Estimates, from a fitted model

ML-estimated volume per atom [Å^3]:
SrZnV1.96Al0.04O7: 13.3
K2SmO3: 18.4
CuSiF6: 11.7
BaLa0.2Ce0.7In0.094Bi0.006O2.85: 17.2
Na2MnSb2S7 [P21/c, monoclinic]: 24
Si2C [Pnma, orthorhombic]: 12.6
EuAu [Pm-3m, cubic]: 27
TlH2Ru6N3O7: 11.3
Al3FeGeClO9: 13.1
HfYF6: 18.4
Mg2In5BrO9 [Pnn2, orthorhombic]: 13.2
Er2Se3S9: 24
SrNiPF: 16.7
Te4Ga2Sb: 31
CsTeI3: 46
P6H6C3Br9N7O: 19.4
NaTa3CdIn2O12: 12.5
Li2CuP2S7: 21
MnHgS4N4O4: 17.8
PrSeF: 19.8
K5P3O10: 15.8
La0.5Nd0.5RhO3: 12.3
AlH15I3N5: 13.6
Ba2GeRhCl6: 27